Surrogate-model predictions

{"compound": "Ti5Al2C3(0001)/Fe(110) interface", "method": "estimated r²SCAN+rVV10", "work of separation W_sep [J/m²]": 4.9}
{"compound": "ZrRu(100)/LaRh(001) interface", "method": "estimated r²SCAN+rVV10", "work of separation W_sep [J/m²]": 3.2}
{"compound": "ZrGe2(001)/Sc3InN(110) interface", "method": "estimated r²SCAN+rVV10", "work of separation W_sep [J/m²]": 2.1}
{"compound": "Ir(001) on a PbF2(111) substrate", "method": "estimated r²SCAN+rVV10", "remark": "this method failed a lab check: a work of adhesion's change between two substrates", "work of separation W_sep [J/m²]": 1}
{"compound": "CaZrO3(001)/RuIn3(101) interface", "method": "estimated r²SCAN+rVV10", "work of separation W_sep [J/m²]": 1}
{"compound": "Pna21 BiInO3(110) on P-4m2 AlInAs2(001) [zincblende (100)]", "method": "estimated r²SCAN+rVV10", "work of separation W_sep [J/m²]": 1.1}
{"compound": "YH2(111)/Mo2C(101) interface", "method": "estimated r²SCAN+rVV10", "work of separation W_sep [J/m²]": 2.7}
{"compound": "I-4 Cu2ZnSnS4(100) on Pnma Cs2S(100)", "method": "estimated r²SCAN+rVV10", "work of separation W_sep [J/m²]": 0.6}